1. CrTe3 (P21/c): ML-r2SCAN+U and HSE06 ε∞ 13
2. Bi3H2Au5S10 (P4/n): ML-HSE06 with spin-orbit coupling where it matters, averaged at 300 K, over all directions direction-averaged hole mass from HSE06 0.9 mₑ
3. Si₆Ge₂Te₃ (P4̄), hydrogen interstitial defect: ML-DFT (r2SCAN) (remark: further charges may be stable) (1+/0) level relative to the valence band maximum 0.6 eV
4. RhAlC (rhodium aluminum carbide) (Pnma): ML-DFT (r2SCAN) elastic shear modulus 68 GPa
5. amorphous S-Ge-Te-Si (26 at.% Ge, 15 at.% Te and 6 at.% Si, balance S): ML-r2SCAN+D3 (remark: a learned potential made the glass) formation energy E_f -0.3 eV per atom
6. BaZnSnAs2 (Cmc21): ML-DFT (r2SCAN) effective mass of holes 0.5 mₑ
7. amorphous Ge-Se-Si (33 at.% Se and 27 at.% Si, balance Ge): ML-r2SCAN+D3 (remark: a learned potential made the glass) formation energy E_f -0.1 eV per atom
8. Ca11Cu2Sb8 (P-1): ML-DFT (r2SCAN) elastic shear modulus 24 GPa
9. amorphous Ge-Te-Sb (43 at.% Te and 4 at.% Sb, balance Ge): ML-r2SCAN+rVV10 (remark: a learned potential made the glass) mass density (ρ) 5.5 g/cm3
10. amorphous Sb28As3Se61Te8: ML-r2SCAN+rVV10 (remark: a learned potential made the glass) ΔEf -0.1 eV per atom
11. LiH₂SI (Pmma): ML-r2SCAN+D4 bulk modulus K 14 GPa
12. Lu15ScO24 (C2): ML-DFT (r2SCAN) electron band mass 0.5 mₑ
13. YMg₂Zn₂ intermetallic (I4/mmm), Zn and Mg on each other's sites, charge: 0: ML-DFT (r2SCAN) swap energy ΔE_swap for two nearby atoms 0.4 eV
14. HfSiSe₄ (C2/m), for T = 300 K: ML-r2SCAN+rVV10 κ_lat without phonon-isotope scattering 4 W m⁻¹ K⁻¹
15. Mg₂₀Ge₇ (magnesium germanide) (R3̄), neutral vacant magnesium site, magnesium-rich environment: ML-DFT (r2SCAN) formation enthalpy -0.1 eV
16. La₃AlC₂ (lanthanum aluminum carbide) (P6₃/mmc): ML-DFT (PBEsol) intrinsic resistivity at 300 K 131 μΩ cm
17. YPd₂Cu intermetallic (P4/mmm): ML-DFT (r2SCAN) Drude plasma frequency 3.6 eV
18. kesterite Cu₂BeSnSe₄, yttrium substituting for tin, growth conditions giving the lowest defect formation energy: ML-r2SCAN with HSE06 band edges (remark: further charges may be stable) midgap formation energy 1.4 eV
19. W (I4̄3m), dilute Co solute: ML-DFT (r2SCAN) heat of solution with respect to the pure elemental solute 1.1 eV
20. amorphous In69Zn18Sn8Te5 oxide: ML-r2SCAN with HSE06's shift (remark: a learned potential made the glass; this method failed a lab check) predicted Tauc optical gap 2.1 eV
21. Ir(100)/Bi₂Se₃ monolayer: ML-r2SCAN+rVV10 with HSE06 band edges (remark: this method failed a lab check) electron injection barrier -0.5 eV
22. Ba₂V₂As₃PO₁₆(010) (C222), from the bulk band edges: ML-r2SCAN+U ionization energy 7.3 eV
23. LiAgAl (Imma): ML-DFT (r2SCAN) predicted Eg 0.0 eV
24. amorphous Ge-Hf-Te-As (27 at.% Hf, 25 at.% Te and 7 at.% As, balance Ge): ML-r2SCAN+rVV10 (remark: a learned potential made the glass) ΔEf -0.3 eV per atom